ScGe2S4(100) (P4/nnc, #126), from the bulk band edges
functional: ML-HSE06
valence band maximum below the vacuum level: 5.98 eV

CaMg(CO3)2 (R-3), (0001) surface, from the bulk band edges
functional: ML-r2SCAN
valence band maximum below the vacuum level: 6.60 eV

TiO2(111) (Pa-3, #205), from the bulk band edges
functional: ML-HSE06
valence band maximum below the vacuum level: 8.29 eV

HfVSbO6(100) (P42nm, #102), from the bulk band edges
functional: ML-r2SCAN+U
valence band maximum below the vacuum level: 6.42 eV

BaTiP2S8 (P-3), (0001) surface, from the bulk band edges
functional: ML-HSE06
valence band maximum below the vacuum level: 5.65 eV

C8H11Cl2N3O4(100) (P-1, #2), from the bulk band edges
functional: ML-HSE06
valence band maximum below the vacuum level: 6.54 eV

Ra2Nb2O7(110) (Cmc21, #36), from the bulk band edges
functional: ML-r2SCAN
valence band maximum below the vacuum level: 5.57 eV

Hf3N4(201) (Pnma, #62), from the bulk band edges
functional: ML-r2SCAN
valence band maximum below the vacuum level: 4.98 eV

Sr2La2Al3Ga3O14(10-1) (P21, #4), from the bulk band edges
functional: ML-r2SCAN
valence band maximum below the vacuum level: 6.64 eV

Li2Ga2TeSe3(11-1) (C2, #5), from the bulk band edges
functional: ML-HSE06
valence band maximum below the vacuum level: 6.31 eV

CaSc2S4(131) (Cmcm, #63), from the bulk band edges
functional: ML-r2SCAN+rVV10
valence band maximum below the vacuum level: 5.56 eV

Rb2TeF6(331) (Fm-3m, #225), from the bulk band edges
functional: ML-r2SCAN+rVV10
valence band maximum below the vacuum level: 6.36 eV

ZrF4(100) (I41/amd, #141), from the bulk band edges
functional: ML-HSE06
valence band maximum below the vacuum level: 11.92 eV

CoAlTeO6(10-12) (P-31c, #163), from the bulk band edges
functional: ML-HSE06
valence band maximum below the vacuum level: 9.05 eV

La2ScGaS6(010) (P21/c, #14), from the bulk band edges
functional: ML-HSE06
valence band maximum below the vacuum level: 6.61 eV

BaPbTeO6(001) (C2/c, #15), from the bulk band edges
functional: ML-r2SCAN+U
valence band maximum below the vacuum level: 4.86 eV